Surrogate-model predictions

{"formula": "rutile TiO2", "sg": "P42/mnm", "case": "Ga on Ti's site next to interstitial vanadium (V, which isn't a vacancy)", "xc": "surrogate HSE06", "remark": "shallow levels aren't counted", "E(0/−1) - E_VBM [eV]": 3.07}
{"formula": "monoclinic HfO2", "sg": "P21/c", "case": "B on Hf's site next to Li on Hf's site", "xc": "estimated HSE06", "remark": "shallow levels aren't counted", "E(+2/+1) - E_VBM [eV]": 0.58}
{"formula": "diamond (C)", "case": "Se on a lattice site next to Sn on a lattice site (Se_C–Sn_C)", "xc": "ML-predicted HSE06", "remark": "shallow levels aren't counted", "E(+1/0) - E_VBM [eV]": 3.05}
{"formula": "GaInO4Zn", "sg": "P2/m, monoclinic", "case": "Hf substitutional on In next to a Na substitutional on Zn (Hf_In–Na_Zn), ordered alloy phase", "xc": "ML-estimated HSE06", "remark": "shallow levels aren't counted", "E(+1/0) - E_VBM [eV]": 0.15}